Estimated by a model fitted to DFT

Task: estimate the ML-estimated HSE06 result for Sc on Si's site next to a vacancy of N in β-Si3N4 (space group P63/m) (remark: shallow levels aren't counted).
Answer: ε(2-/3-) − Ev 5.72 eV

Q: What does estimated HSE06 give for a pair made of a Cl interstitial and the Be vacancy in wurtzite BeO (remark: shallow levels aren't counted)?
A: The ε(2+/+) − Ev is 0.31 eV.

Task: estimate the ML-predicted HSE06 result for Al on Ga's site next to Nb on Ga's site in β-Ga2O3 (space group C2/m) (remark: shallow levels aren't counted).
Answer: ε(+/0) − Ev 3.61 eV

Task: estimate the ML-HSE06 result for F on O's site next to Ga on O's site in cubic Y2O3 (space group Ia-3) (remark: shallow levels aren't counted).
Answer: ε(4+/2+) − Ev 2.38 eV

Q: What does ML-estimated HSE06 give for a pair made of a Li interstitial and an Ag substitutional on Hf in o-HfO2 (space group Pca21) (remark: shallow levels aren't counted)?
A: The ε(-/2-) − Ev is 1.57 eV.

Q: What does ML-estimated HSE06 give for a pair made of a Sn substitutional on La and a Ba substitutional on La in A-La2O3 (remark: shallow levels aren't counted)?
A: The ε(2-/4-) − Ev is 4.98 eV.

Task: estimate the ML-estimated HSE06 result for a pair made of a Mn interstitial and a Co interstitial in zinc-blende InP (remark: shallow levels aren't counted).
Answer: ε(3+/2+) − Ev 0.1 eV

Q: What does ML-predicted HSE06 give for a pair made of a S substitutional on O and a Be substitutional on Zr in m-ZrO2 (remark: shallow levels aren't counted)?
A: The ε(0/2-) − Ev is 2.65 eV.